Within ML-r2SCAN+rVV10, the ZrTe2/monolayer MoTe2 junction is found to have a unrelaxed work of separation of 0.27 J/m².
Within ML-r2SCAN+rVV10, monolayer MoSSe (Se side down) on Y(0001) is found to have a unrelaxed work of separation of 1.71 J/m².
Within ML-r2SCAN+rVV10, the In (001)/monolayer Bi2Te3 junction is found to have a unrelaxed work of separation of 0.42 J/m².
Within ML-r2SCAN+rVV10, the Au (100)/monolayer ZrS3 junction is found to have a unrelaxed work of separation of 0.63 J/m².